Predictions of a model fitted to DFT.

ML-r2SCAN+rVV10 shifted to the HSE06 gap gives C12H14CdF6N6Sb in C2/c a V-number of 16.3.
ML-r2SCAN+rVV10 shifted to the HSE06 gap gives BBr6Pb in C2/m, #12 a V-number of 7.1.